# A fitted model's guesses for known or invented materials

1. V7Zn45 (space group C2/m), (20-1) surface: ML-DFT (r2SCAN) H adsorption energy (r2SCAN) -0.54 eV
2. Mo2As (space group I41/amd), (105) surface: ML-DFT (r2SCAN) *CO adsorption energy ΔE from r2SCAN -1.96 eV
3. GaZnCF (space group Cmc21): ML-DFT (r2SCAN) formation energy -0.84 eV/atom
4. TiMn3 (space group I4/mmm), (114) surface: ML-DFT (r2SCAN) surface energy 1.92 J m-2
5. Na2Cd2AsI3 (space group P21/c): ML-hybrid DFT (HSE06) predicted energy band gap 2.28 eV
6. Ru2Si/c-BN(001) Schottky junction: ML-r2SCAN with HSE06 band edges (remark: this method failed a lab check) Φ_Bn 3.38 eV
7. PdSc5Se4 (space group I4/m): ML-DFT (r2SCAN) G-modulus 41.8 GPa
8. Ga2PtO5 (space group C2/c): ML-DFT (r2SCAN) (remark: without LO-TO splitting) highest-frequency Γ mode without LO–TO splitting 762 cm^-1
9. Hf3ZrS8 (space group R-3m), Ce on Hf's site: ML-DD-RSH-CAM (remark: further charges may be stable) acceptor ionization energy (0/-) 1.55 eV
10. K2SbAsS4 (space group Pc), As-site Cr (CrAs): ML-hybrid DFT (HSE06) (remark: further charges may be stable) acceptor ionization energy (0/-) 1.57 eV
11. LaInO3/YSc0.75In0.25O3 on CaZr0.75Hf0.25O3(001): an ML model of a dielectric-dependent hybrid with spin–orbit coupling (remark: this method failed a lab check) E_v(first layer) - E_v(second layer) 0.25 eV
12. CdSnSbP (space group Cc), Al on Sn's site: an ML model of the study of a defect (r2SCAN+rVV10, against HSE06's band edges) (remark: further charges may be stable) defect formation enthalpy at mid-gap E_F under the growth conditions most favourable to the defect 0.58 eV
13. AgZn2AlTe4 (space group I-42m), Te-site N (NTe): ML-hybrid DFT (HSE06) (remark: further charges may be stable) acceptor ionization energy (0/-) 0.04 eV
14. TlCu6Ge4 (space group I4/mmm): ML-DFT (r2SCAN) formation energy 0.12 eV/atom
15. CsYBeTe3 (space group C2), at 300 kelvin: ML-r2SCAN+rVV10 lattice thermal conductivity without isotope scattering 0.91 W m-1 K-1
16. In0.9375Ga0.0625As/Al0.6875Ga0.3125Sb on InAs(001): ML-HSE06 with spin–orbit coupling (remark: this method failed a lab check) E_v(first layer) - E_v(second layer) -0.34 eV
17. KGaP2O7 (space group P21/c): ML-r2SCAN+U G-modulus 43.9 GPa
18. Pt2Ni3 (space group Pnma), (102) surface: ML-DFT (r2SCAN) workfunction 4.91 eV
19. Mg16OS15 (space group I-43m), (100) surface: ML-DFT (r2SCAN) ionization potential 5.79 eV
20. Cs2Al4GeTe8 (space group C2): ML-DFT (r2SCAN) B_0 14.7 GPa
21. SnSeS (space group P21/c): ML-hybrid DFT (HSE06) ion-clamped dielectric constant 5.63
22. ordered BaSe0.8Te0.2 (space group Immm), Ba-site K (KBa), Δμ at the growth limit of lowest defect ΔH_f: ML-r2SCAN+rVV10 with HSE06 band edges (remark: further charges may be stable) formation energy for E_F in the middle of the band gap -0.06 eV
23. BaSr2F6 (space group I4/mmm), Sr-site Sm (SmSr): ML-r2SCAN with HSE06 band edges (remark: further charges may be stable; 4f levels left out) acceptor ionization energy (0/-) 8.55 eV
24. Al0.9Mg0.1O0.88Mo0.38 on GaN: ML-r2SCAN with hybrid band edges (remark: a learned potential made the glass; this method failed a lab check) E_c(insulator) - E_c(semiconductor) 1.44 eV